Surrogate-model predictions

Migration of the Te_{Nb}–V_{Nb} pair in bcc niobium (Im-3m, #229) was studied in surrogate r2SCAN, where its migration barrier equals 1.19 eV.
Within surrogate HSE06, Co migration by the vacancy mechanism in Si (Fd-3m) (diamond-cubic, on Si's site, paired with a vacancy of Si, charge 0) is found to have a migration barrier of 1.21 eV.
Migration of the Mo interstitial in bixbyite scandium oxide (Ia-3, #206) (charge state +3) was studied in surrogate r2SCAN, where its migration barrier equals 2.28 eV.
Within surrogate HSE06, Ru migration by the interstitial mechanism in YOF (R-3m) (rhombohedral, charge +2) is found to have a migration barrier of 2.3 eV.
Within ML-r2SCAN, migration of the vanadium interstitial in zinc blende ZnTe (F-43m, #216) (charge state +1) is found to have a migration barrier of 0.6 eV.
Within estimated HSE06, Ti migration by the vacancy mechanism in GaSb (F-43m) (zinc-blende, on Ga's site, paired with a vacancy of Ga, charge +1) is found to have a migration barrier of 1.79 eV.
Ge migration by the vacancy mechanism in MgO (Fm-3m) (rock-salt, on Mg's site, paired with a vacancy of Mg, charge -2) was studied in estimated HSE06, where its migration barrier equals 2.24 eV.
Migration of the Sr_{Ga}–V_{Ga} pair in β-gallium oxide (C2/m, #12) (charge state -4) was studied in ML-predicted HSE06, where its migration barrier equals 2.38 eV.